Surrogate-model predictions

Within ML-predicted r2SCAN+rVV10, a film of cubic Au (100) on cubic Co (100) is found to have an ideal work of separation of 3.35 J/m^2. a film of rhombohedral CaPtF6 (01-12) on tetragonal AgAlSe2 (103) was studied in ML-predicted r2SCAN+rVV10, where its ideal work of separation equals 0.64 J/m^2. Within ML-predicted r2SCAN+rVV10, a film of tetragonal TaRu (110) on rhombohedral PtCoO2 (01-12) is found to have an ideal work of separation of 3.91 J/m^2. Within ML-predicted r2SCAN+rVV10, Ce(001) on Ti-ended Ti3SiC2(0001) (312 MAX structure) (remark: this method has passed no lab check, and failed one on pairs that react) is found to have an ideal work of separation of 2.81 J/m^2. Within ML-predicted r2SCAN+rVV10, a film of orthorhombic CaSO4 (001) on hexagonal LiO (0001) is found to have an ideal work of separation of 0.47 J/m^2. Within ML-predicted r2SCAN+rVV10, a film of hexagonal LaZn5 (10-10) on tetragonal OsAl2 (001) (remark: this method failed a lab check: work of separation) is found to have an ideal work of separation of 2.37 J/m^2. Within ML-predicted r2SCAN+rVV10, I4/mmm TaNi2(112) on P213 CoSi(110) is found to have an ideal work of separation of 4.46 J/m^2. Within ML-predicted r2SCAN+rVV10, a film of cubic La (110) on tetragonal Sr4P2O (001) (remark: this method failed a lab check: work of separation) is found to have an ideal work of separation of 1.12 J/m^2. Within ML-predicted r2SCAN+rVV10, I4/m Nb5Se4(110) on Pmmn Cu3Sn(001) is found to have an ideal work of separation of 1.12 J/m^2. I4/mmm Bi2O2Se(112) on Fm-3m CaF2(111) was studied in ML-predicted r2SCAN+rVV10, where its ideal work of separation equals 0.37 J/m^2. Within ML-predicted r2SCAN+rVV10, a film of hexagonal Nb2GaC (0001) on SiC (110) [F-43m] (remark: this method failed a lab check: work of separation) is found to have an ideal work of separation of 4.32 J/m^2. P6/mmm VB2(10-12) on I4/mcm Ta2Ni(110) was studied in ML-predicted r2SCAN+rVV10, where its ideal work of separation equals 5.1 J/m^2. Within ML-predicted r2SCAN+rVV10, a film of cubic CoCr2O4 (100) on cubic KMgF3 (100) is found to have an ideal work of separation of 1.15 J/m^2. a film of cubic TiN (100) on cubic Na (100) was studied in ML-predicted r2SCAN+rVV10, where its ideal work of separation equals 0.56 J/m^2. a film of tetragonal IrO2 (100) on tetragonal Cs2HgO2 (101) was studied in ML-predicted r2SCAN+rVV10 (remark: this method failed a lab check: work of separation), where its ideal work of separation equals 0.58 J/m^2. Within ML-predicted r2SCAN+rVV10, I4/mmm Pr2O2Te(101) on R-3c AlF3(01-12) is found to have an ideal work of separation of 0.39 J/m^2.